We used a machine-learned model to estimate what the named method would give for every value below; these are not calculations or measurements. Some random noise has been added.

Property: binding energy (separated minus paired, all defects neutral); system: a pair of adjacent defects in SiGe comprising the Fe-on-Si substitution and the Mn_i defect; ML-estimated HSE06 value: 2.27 eV.
Using ML-estimated HSE06, we find that the binding energy (neutral pair relative to its separate neutral parts, positive if bound) for interstitial Ta and Ag on the La sublattice on neighbouring sites in rhombohedral LaAlO3 is 8.0 eV.
ML-estimated HSE06 binding energy (energy released when two neutral defects form a neutral pair) for an extra Cl atom between lattice sites in the first coordination shell of S substituting for O in quartz-type GeO2: 1.00 eV.
For an interface between Bi and Si(111) containing the Sc_i defect (remark: an idealized interface), the ML-estimated r2SCAN segregation energy per dopant atom is -1.39 eV.
The pair dissociation energy (energy needed to split the neutral pair into isolated neutral defects) obtained with ML-estimated HSE06 for interstitial Na with Br on the O sublattice as its nearest neighbour in TiO2 (P42/mnm) is 0.9 eV.
Using ML-estimated r2SCAN, we find that the work of separation for Al(111) on Si3N4(10-10) (β-silicon nitride structure) with 10.2 atoms of S per square nanometre trapped beneath the film (remark: not checked against measurements) is about 1.7 J/m².
The table lists the ML-estimated HSE06 binding energy (separated minus paired, all defects neutral) for Al at an interstitial site directly beside one Al atom in an interstitial position in SiGe, ordered as zinc blende (the real alloy is random) as 0.9 eV.
[ML-estimated r2SCAN] The relaxed work of separation (cost per unit area of detaching the film, with the impurity on the more favourable face) for TiN(001) in contact with MoSi2(001) (molybdenum disilicide structure) across an interface containing C impurities at 4.9e14 cm⁻² (remark: not checked against measurements) is about 1.1 J/m².
For the relaxed separation energy per unit area of Pt3Sn(111) bonded to MgF2(101) (rutile structure) with C at 0.88 monolayer coverage in between (remark: not checked against measurements), ML-estimated r2SCAN yields 0.0 J/m2.
The pair binding energy (neutral charge states, negative if unbound) for Si on the In sublattice with the Sc_i defect as its nearest neighbour in InGaAs2 (P-4m2), according to ML-estimated HSE06, is -0.2 eV.
In this work, the pair stabilization energy (energy saved by combining two neutral defects into a neutral complex) for the nearest-neighbour configuration of the Ti_i defect and the Pt interstitial in Si at the ML-estimated HSE06 level is about 1.06 eV.
Within ML-estimated HSE06, the neutral-pair binding energy for Zr substituting for Be and Ag at an interstitial site in adjacent positions in the BeO (P63mc) lattice comes to about 0.2 eV.
The ML-estimated HSE06 pair binding energy (neutral charge states, negative if unbound) for Hf occupying one Si site next to a single C atom replacing Si in silicon is about 1.7 eV.
Going by ML-estimated r2SCAN, the bulk-to-interface segregation energy for one Zn atom in an interstitial position at an interface site in the V3Ge/Ge(110) stack (remark: an idealized interface) should be -2.04 eV.
Next is Zn(0001) bonded to C-ended tungsten carbide-type WC(0001) with N at 13.7 atoms per nm² in between (remark: this method has passed no lab check, and failed one on pairs that react), where ML-estimated r2SCAN+rVV10 puts the impurity-modified work of separation at 2.02 J/m2.
The predicted relaxed separation work for Cu(001) in contact with sinoite-type Si2N2O(010) across an interface containing 11.6 atoms of B per square nanometre (remark: not checked against measurements), using ML-estimated r2SCAN, is 2.0 J/m².
Q: What is the ML-estimated HSE06 binding energy (drop in energy from two distant neutral defects to one neutral pair) for Ru on the Si sublattice paired with Cr at an interstitial site at nearest-neighbour distance in silicon? A: 1.7 eV.
In the case of a defect pair in C with P on the C sublattice next to an interstitial F atom, the association energy (energy released on pairing, with all species neutral) from ML-estimated HSE06 is 4.08 eV.
